Machine-learning estimates, not calculations

We ran surrogate HSE06 on the H_i defect and one Sn atom in place of a host B atom on neighbouring sites in cubic BN and found that its complex binding energy with E_F at mid-gap is -0.05 eV. When a complex of a cobalt atom at an interstitial site and a Fe_i interstitial in wurtzite GaN is calculated with ML-predicted HSE06, the complex binding energy with E_F at the valence band's top is -1.61 eV. When a single Mn atom replacing Zn and Si substituting for Zn on neighbouring sites in wurtzite ZnO (P63mc) is calculated with ML-predicted HSE06, the neutral complex dissociation energy is 0.14 eV. When a complex of arsenic on the oxygen site and cadmium substituting for zirconium in HfZrO4 (Pc) (an ordered alloy) is calculated with ML-estimated HSE06, the fixed-charge binding energy for As_O(-1) + Cd_Zr(-2) → As_O–Cd_Zr(-3) is 0.07 eV.